ML-RPBE gives the (103) face of Ca2Cu4GaSi3 (P4mm) an adsorption energy of H by RPBE of -0.27 eV.
ML-r2SCAN predicts that the (10-10) face of Sc3Te12Pd2Au3 (P-6m2) has an adsorption energy of S by r2SCAN of -0.59 eV.
ML-r2SCAN gives the (116) face of ScPt2 (I41/amd) an adsorption energy of S by r2SCAN of -2.28 eV.
ML-r2SCAN predicts that the (111) face of RuPdSi2 (P4/mmm) has an adsorption energy of C by r2SCAN of 3.38 eV.
ML-RPBE predicts that the (10-1) face of Ca3Be2Si4 (C2/m) has an adsorption energy of CO by RPBE of -0.88 eV.
an ML model of the study of adsorption in HSE06+D4 (starting from r2SCAN's structures) gives the (001) face of Li3SmZnSiS6 (P-1) an adsorption energy of S by HSE06+D4 of 0.68 eV.
ML-RPBE gives the (11-20) face of Gd2H2I3Cl (P3m1) an adsorption energy of N by RPBE of 1.29 eV.
ML-RPBE gives the (100) face of Sb5Se6S2 (P4332) an adsorption energy of C by RPBE of 4.30 eV.
ML-RPBE predicts that the (312) face of Cu6Sn5 (C2/c) has an adsorption energy of N by RPBE of 1.34 eV.
ML-r2SCAN predicts that the (101) face of ordered AgAlTe1.5Se0.5 (C2) has an adsorption energy of F by r2SCAN of -0.84 eV.
an ML model of the study of adsorption in HSE06+D4 (starting from r2SCAN's structures) gives the (010) face of ScNbSe4 (P2/c) an adsorption energy of O by HSE06+D4 of 1.40 eV.
ML-r2SCAN gives the (11-22) face of Ga2RuO5 (P3112) an adsorption energy of OH by r2SCAN of -0.26 eV.